Machine-learned estimates follow: all values approximate what the named method would give, and none is a calculation or measurement. Some random noise has been added.

The predicted interstitial binding energy (relative to the existing neutral cluster and a distant neutral interstitial, positive if bound) for a single Co interstitial attached to a vacancy decorated with three B on adjacent substitutional sites in diamond cubic silicon, using surrogate HSE06, is 2.8 eV.
For the Zn_Si–Mn_Si center in elemental silicon-I, the surrogate HSE06 binding energy (positive if they attract) (between neutral defects) is 0.5 eV.
If surrogate HSE06 is used for a defect pair of substitutional Mg on the Ge site and substitutional Se on the Ge site in zinc-blende SiGe (atomically ordered alloy), the resulting binding energy (positive if they attract) (between neutral defects) is 1.9 eV.
According to surrogate HSE06, the Eb for neutral defects (isolated defects minus complex) for the N-Sc pair (N_Si–Sc_Si) in zinc-blende Si0.5Ge0.5 (atomically ordered alloy) equals 1.2 eV.
For H on Ge's site next to Zr on Ge's site in zinc-blende SiGe (F-43m, an ordered alloy), the E$_{b}$ (isolated defects minus complex) for neutral defects at the surrogate HSE06 level of theory is about 2.4 eV.
For the pair binding energy for neutral pair from neutral constituents (energy cost of separating the pair) for the Nᵢ–Bᵢ complex in α-Ge, the surrogate HSE06 value is about 3.78 eV.
Entry for a Cd–P defect pair (Cd$_\text{Si}$–P$_\text{Si}$) in zinc-blende Si$_{0.5}$Ge$_{0.5}$ (atomically ordered alloy): surrogate HSE06 binding energy (positive if they attract) (between neutral defects) = 1.25 eV.
For reference, the surrogate HSE06 Eb for neutral defects (positive if bound) for a Ba_Si-Ta_i pair in diamond cubic silicon (Fd-3m, cubic) is 2.5 eV.
Result for a vacancy decorated with one In on adjacent substitutional sites in Si after capturing an interstitial Na atom, surrogate HSE06 level, neutral-interstitial binding energy: 2.20 eV.
If surrogate HSE06 is used for an Al–Cu defect pair (Al_i–Cu_i) in Si-I, the resulting pair binding energy (neutral pair from neutral constituents, isolated defects minus complex) is about 0.4 eV.
